A machine-learned model estimated all of the following values to approximate the stated functional; they are not calculations or measurements. Some random noise has been added.

Question: For Al on a host lattice site at the buried interface of TaGe2 (CrSi2 type)-covered Si(001) (remark: an idealized interface), what is the segregation energy (best interface site versus semiconductor bulk, negative values favour pile-up) in ML-r2SCAN? Answer: -1.54 eV.
Q: What is the ML-HSE06 pair stabilization energy (energy saved by combining two neutral defects into a neutral complex) for Na at a site normally held by Al directly beside Sb substituting for Al in θ-Al2O3? A: about 7.2 eV.
With exchange and correlation described by ML-r2SCAN+rVV10, the relaxed work of separation (impurity left on the energetically preferred surface) for the Au(111)/RuO2(101) (rutile structure) interface with a sheet density of 6.2e14 C atoms per cm² (remark: this method has passed no lab check, and failed one on pairs that react) is 0.7 J/m2.
The binding energy (energy released when two neutral defects form a neutral pair) for substitutional W as a nearest neighbour of one Ag atom in an interstitial position in silicon, according to ML-HSE06, is about 3.30 eV.
ML-r2SCAN puts the segregation energy (negative when the best interface site is more stable than a site inside the semiconductor) for the Ni interstitial at the plane of contact between HfN and Si(111) (remark: an idealized interface) at about -1.4 eV.
Question: For C substituting for Si where VH2 meets Si(001) (remark: an idealized interface), what is the energy of segregation (dopant at the optimal interface site minus dopant in the semiconductor) in ML-r2SCAN? Answer: -0.4 eV.
